Properties predicted by machine learning for known or invented materials

When Pr2Au2Sn [P42/mnm] is calculated with ML-DFT-r2SCAN, the R at λ = 650 nm is 58.5 %.

We ran ML-DFT-r2SCAN on tetragonal Sr2Rh4Sn3Sb [P4] and found that its second-order elastic constant C12 is 71 GPa.